MoO₃(100) (Pnma) with a V₂B₃(010) (Cmcm) overlayer was studied in ML-r2SCAN+rVV10 (remark: this method failed a lab check), where its work of separation equals 2.97 J m-2. Within ML-r2SCAN+rVV10, SrTiO₃(110) (Pm-3m) with a Rb₂Te(110) (Fm-3m) overlayer (remark: this method failed a lab check) is found to have a work of separation of 0.62 J m-2. SnO₂(101) (P4₂/mnm) with a ScAuSn(100) (F-43m) overlayer was studied in ML-r2SCAN+rVV10 (remark: this method failed a lab check), where its work of separation equals 2.15 J m-2. Ca₂Si(001) (Pnma) with an InGaSb₂(100) (P-4m2) [zincblende (110)] overlayer was studied in ML-r2SCAN+rVV10 (remark: this method failed a lab check), where its work of separation equals 1.25 J m-2. Within ML-r2SCAN+rVV10, CaCl₂(100) (Pnnm) with a Ni₂In₃(01-11) (P-3m1) overlayer (remark: this method failed a lab check) is found to have a work of separation of 0.36 J m-2. Rh₂O₃(100) (Pbcn) with a NaMgF₃(010) (Pnma) overlayer was studied in ML-r2SCAN+rVV10 (remark: this method failed a lab check), where its work of separation equals 1.65 J m-2. MgAl₂C₂(0001) (P-3m1) with a TiSi(001) (Pnma) overlayer was studied in ML-r2SCAN+rVV10 (remark: this method failed a lab check), where its work of separation equals 1.61 J m-2. C(111) (Fd-3m) with a NaTmS₂(0001) (R-3m) overlayer was studied in ML-r2SCAN+rVV10 (remark: this method failed a lab check), where its work of separation equals 0.55 J m-2. Within ML-r2SCAN+rVV10, BaTiO₃(11-20) (R3m) with a LiNbO₃(11-20) (R3c) overlayer (remark: this method failed a lab check) is found to have a work of separation of 2.51 J m-2. PdGe(011) (Pnma) with a ScSe(100) (Fm-3m) overlayer was studied in ML-r2SCAN+rVV10 (remark: this method failed a lab check), where its work of separation equals 1.34 J m-2. Within ML-r2SCAN+rVV10, P6/mmm YCu5(10-10) on P63/mmc MoSe2(0001) (remark: this method failed a lab check) is found to have a work of separation of 1.18 J m-2. Within ML-r2SCAN+rVV10, BeTe(110) (F-43m) with a RbLuO₂(10-11) (R-3m) overlayer (remark: this method failed a lab check) is found to have a work of separation of 0.68 J m-2.